crystal & symmetry & functional & shear modulus [GPa] \\
\hline
AsCoO$_{4}$Pb & P$\bar{1}$ & ML-r2SCAN+rVV10 & 25.9 \\